IIRC the ML-estimated bulk modulus of V<sub>6</sub>N is around 255 GPa.

IIRC the ML-estimated bulk modulus of CdZn2KF7 is around 66 GPa.

IIRC the ML-estimated bulk modulus of MnAl2SnN4 is around 171 GPa.

IIRC the ML-estimated bulk modulus of Na<sub>8</sub>Zr<sub>3</sub>Ge<sub>3</sub>Br<sub>4</sub>O<sub>14</sub> is around 44.3 GPa.

IIRC the ML-estimated bulk modulus of CaTiS<sub>3</sub> is around 63 GPa.

IIRC the ML-estimated bulk modulus of FMg is around 66 GPa.